Learned estimates of DFT results for materials that may not exist (not first-principles results):

## La2Pt3ZnP4 (P2/c)
ML-r2SCAN results
predicted band gap: 0.00 eV

## ZnSe(110) [F-43m]/CaMoO4(001) [I41/a] heterojunction, coincidence cell 2
ML-r2SCAN+rVV10 with HSE06 band edges results
valence offset (film less substrate): 2.94 eV